formula	space group	case	theory	remark	result
indium orthotantalate (InTaO<sub>4</sub>)	#13	substitutional Pm on the In site, in the growth that favours it most	ML-r2SCAN with HSE06 band edges	further charges may be stable	formation energy with Fermi level in mid gap 0.50 eV
ferroelectric orthorhombic zirconium(IV) oxide	-	substitutional Mg on the Zr site	an ML model of the study of a defect (r2SCAN, against HSE06's band edges, with one trapped carrier's self-interaction removed)	further charges may be stable	defect's formation energy in mid-gap, under the growth that favours it 0.15 eV
LiLuO<sub>2</sub>	#166	Lu vacancy, in the growth that favours it most	ML-r2SCAN with HSE06 band edges	further charges may be stable	formation energy with Fermi level in mid gap -0.12 eV
BeCaTeSe	#160	Se-on-Te antisite defect, in the growth that favours it most	ML-r2SCAN+rVV10 with HSE06 band edges	further charges may be stable	formation energy with Fermi level in mid gap 0.04 eV
Li<sub>7</sub>TaO<sub>6</sub>	#146	substitutional N on the O site, in the growth that favours it most	ML-r2SCAN with HSE06 band edges	further charges may be stable	formation energy with Fermi level in mid gap 1.21 eV
BaS3	P-421m	F on S's site, in the growth that favours it most	ML-r2SCAN+rVV10 with HSE06 band edges	further charges may be stable	formation energy with Fermi level in mid gap 1.09 eV
Ac(CN2)Cl	P21/m	B on C's site	an ML model of the study of a defect (r2SCAN+rVV10, against HSE06's band edges)	further charges may be stable	defect's formation energy in mid-gap, under the growth that favours it 1.03 eV
Ba<sub>2</sub>MgBiSb	#36	substitutional Ge on the Sb site, in the growth that favours it most	ML-r2SCAN+rVV10 with HSE06 band edges	further charges may be stable	formation energy with Fermi level in mid gap 0.81 eV